Machine-learning estimates, not calculations

A Co_i interstitial paired with a K interstitial in silicon was studied in surrogate HSE06 (remark: shallow levels aren't counted), where its ε(+1/0) − E_V equals 1.06 eV.

Ge on Al's site next to interstitial Co in sapphire (Al2O3) was studied in ML-estimated HSE06 (remark: shallow levels aren't counted), where its -2/-3 ionization level above the VBM equals 7.93 eV.

Within ML-HSE06, a complex of Si replacing an O atom and a Li interstitial in bixbyite In2O3 [Ia-3] (remark: shallow levels aren't counted) is found to have a transition level above valence band (+3/+1) of 1.83 eV.

Cl in place of one C atom paired with Sc substituting for Si in 4H-SiC was studied in estimated HSE06 (remark: shallow levels aren't counted), where its ε(-1/-2) − E_V equals 3.11 eV.

An extra Li atom between lattice sites with Hf on the La sublattice as its nearest neighbour in A-La2O3 was studied in ML-estimated HSE06 (remark: shallow levels aren't counted), where its ε(+2/0) above the valence band maximum equals 4.78 eV.

The first-neighbour pair formed by one Br atom in place of a host O atom and Se at a site normally held by O in ferroelectric orthorhombic HfO2 was studied in estimated HSE06 (remark: shallow levels aren't counted), where its transition level above valence band (+5/+3) equals 0.91 eV.

A complex of Zr replacing a Ga atom and a N_i interstitial in beta-Ga2O3 [C2/m] was studied in estimated HSE06 (remark: shallow levels aren't counted), where its +1/0 ionization level above the VBM equals 2.03 eV.